Machine-learning estimates, not calculations

* monoclinic HfTe3(001) grown on cubic MgAl2O4(110): ML-r2SCAN+rVV10 (remark: this method failed a lab check: work of separation) W_sep 0.4 J/m^2
* orthorhombic Zn2SnO4(001) [spinel (100)] grown on orthorhombic BaCeO3(010): ML-r2SCAN+rVV10 W_sep 1.85 J/m^2